Surrogate-model predictions

formula & symmetry & system & functional & result \\
\hline
β-Ga2O3 & C2/m, no. 12 & F_O-P_O & surrogate DFT-HSE06 & pair binding energy (energy cost of separating the pair) for F_O (q = +1) + P_O (q = -1) → (F_O-P_O) (q = 0) 0.72 eV \\
Si-I & - & Ga_Si-N_i & ML-predicted DFT-HSE06 & pair binding energy (energy cost of separating the pair) for neutral defects 1.43 eV \\
α-Al2O3 & R-3c & Fe on Al's site next to In on Al's site & surrogate DFT-HSE06 & pair binding energy (energy cost of separating the pair) for neutral defects 0.07 eV \\
wurtzite GaN & - & Fe_Ga-Y_Ga & estimated DFT-HSE06 & pair binding energy (energy cost of separating the pair) for Fe_Ga (q = 0) + Y_Ga (q = 0) → (Fe_Ga-Y_Ga) (q = 0) 0.07 eV \\
sphalerite ZnTe & - & Ga_Te-Ge_Zn & surrogate DFT-HSE06 & pair binding energy (energy cost of separating the pair) for Ga_Te (q = -1) + Ge_Zn (q = 0) → (Ga_Te-Ge_Zn) (q = -1) 0.57 eV \\
anatase (TiO2) & - & Na_Ti-Mn_i & surrogate DFT-HSE06 & pair binding energy (energy cost of separating the pair) for neutral defects 5.46 eV \\
zinc-blende ZnSe & F-43m, no. 216 & N_Se-Sc_Zn & estimated DFT-HSE06 & pair binding energy (energy cost of separating the pair) for Fermi level in the middle of the gap 0.77 eV \\
monoclinic HfO2 & P2_1/c, no. 14 & Be_Hf-La_Hf & ML-DFT-HSE06 & pair binding energy (energy cost of separating the pair) for Be_Hf (q = 0) + La_Hf (q = -1) → (Be_Hf-La_Hf) (q = -1) 1.64 eV \\
quartz (SiO2) & P3_221, no. 154 & K_i-Li_i & ML-estimated DFT-HSE06 & pair binding energy (energy cost of separating the pair) for neutral defects 3.83 eV \\
zinc-blende GaAs & - & Zr_Ga-V_As & ML-predicted DFT-HSE06 & pair binding energy (energy cost of separating the pair) for Zr_Ga (q = +1) + V_As (q = +1) → (Zr_Ga-V_As) (q = +2) 0.19 eV \\
wurtzite BeO & - & Cr_i-H_i & surrogate DFT-HSE06 & pair binding energy (energy cost of separating the pair) for neutral defects 3.26 eV \\
bixbyite In2O3 & Ia-3 & P on O's site next to S on O's site & ML-estimated DFT-HSE06 & pair binding energy (energy cost of separating the pair) for P_O (q = +1) + S_O (q = 0) → (P_O-S_O) (q = +1) 1.03 eV \\
tetragonal SrTiO3 & I4/mcm & In on Sr's site next to interstitial Mn & estimated DFT-HSE06 & pair binding energy (energy cost of separating the pair) for In_Sr (q = +1) + Mn_i (q = +1) → (In_Sr-Mn_i) (q = +2) 0.39 eV \\
HfZrO4 & Pc, no. 7 & P_Zr-Y_Hf, an ordered alloy & ML-estimated DFT-HSE06 & pair binding energy (energy cost of separating the pair) for neutral defects 4.53 eV \\
zinc-blende SiGe & F-43m, no. 216 & B_Si-O_Si, an ordered alloy & ML-predicted DFT-HSE06 & pair binding energy (energy cost of separating the pair) for B_Si (q = -1) + O_Si (q = 0) → (B_Si-O_Si) (q = -1) 0.17 eV \\
hexagonal La2O3 & P-3m1, no. 164 & Be_La-Sn_La & ML-DFT-HSE06 & pair binding energy (energy cost of separating the pair) for Be_La (q = -1) + Sn_La (q = -3) → (Be_La-Sn_La) (q = -4) 0.22 eV \\
monoclinic ZrO2 & P2_1/c, no. 14 & Mn_Zr-F_i & surrogate DFT-HSE06 & pair binding energy (energy cost of separating the pair) for Mn_Zr (q = 0) + F_i (q = 0) → (Mn_Zr-F_i) (q = 0) 0.61 eV \\
w-AlN & - & substitutional Mn impurity at the Al site complexed with interstitial vanadium & ML-predicted DFT-HSE06 & pair binding energy (energy cost of separating the pair) for Mn_Al (q = -1) + vanadium_i (q = +2) → (Mn_Al-vanadium_i) (q = +1) 1.99 eV \\
3C-SiC & - & F_Si-V_C & ML-DFT-HSE06 & pair binding energy (energy cost of separating the pair) for F_Si (q = +1) + V_C (q = 0) → (F_Si-V_C) (q = +1) 3.6 eV \\
MgO & Fm-3m & Ti on Mg's site next to interstitial Cr & ML-predicted DFT-HSE06 & pair binding energy (energy cost of separating the pair) for neutral defects 0.85 eV \\
ceria (CeO2) & Fm-3m, no. 225 & Al_Ce-Fe_i & estimated DFT-HSE06 & pair binding energy (energy cost of separating the pair) for Al_Ce (q = -1) + Fe_i (q = +2) → (Al_Ce-Fe_i) (q = +1) 1.49 eV \\
β-Si3N4 & - & O_N-Li_i & surrogate DFT-HSE06 & pair binding energy (energy cost of separating the pair) for neutral defects 2.9 eV \\
h-BN & P6_3/mmc, no. 194 & Cl_i-Mn_i & ML-estimated DFT-HSE06 & pair binding energy (energy cost of separating the pair) for Cl_i (q = 0) + Mn_i (q = +1) → (Cl_i-Mn_i) (q = +1) 2.12 eV \\
InGaZnO4 & P2/m, no. 10 & Be_Ga-Mg_Ga, an ordered alloy & surrogate DFT-HSE06 & pair binding energy (energy cost of separating the pair) for Be_Ga (q = 0) + Mg_Ga (q = -1) → (Be_Ga-Mg_Ga) (q = -1) 0.16 eV \\
CaF2 & Fm-3m, no. 225 & Ga_Ca-H_i & ML-predicted DFT-HSE06 & pair binding energy (energy cost of separating the pair) for Fermi level in the middle of the gap 0.07 eV \\
zincite (ZnO) & - & Ge_Zn-Co_i & ML-estimated DFT-HSE06 & pair binding energy (energy cost of separating the pair) for neutral defects 0.29 eV \\
Si2N2O & Cmc2_1, no. 36 & C_N-W_Si & ML-DFT-HSE06 & pair binding energy (energy cost of separating the pair) for Fermi level at the conduction band minimum -1.31 eV \\